* GdY3O6 [C2]: ML-r2SCAN and HSE06 low-frequency dielectric constant 12.8
* Rb2InO3 [#96]: ML-r2SCAN+U, with HSE06's ε∞ low-frequency dielectric constant 8.5
* Al3RhS6 [Fdd2]: ML-HSEsol low-frequency dielectric constant 10.0
* C12H12CuN2O6 [#9]: ML-r2SCAN+rVV10 and HSE06 low-frequency dielectric constant 4.32
* NdTlO3 [#62]: ML-r2SCAN+U low-frequency dielectric constant 28.3
* Na6CaHfSn2O10 [#10]: ML-PBEsol low-frequency dielectric constant 12.3
* Li2Pt(OH)6 [#147]: ML-r2SCAN and r2SCAN+rVV10 low-frequency dielectric constant 6.6
* Cu3Ga2VO6 [Cmcm]: ML-r2SCAN+U and HSE06 low-frequency dielectric constant 10.5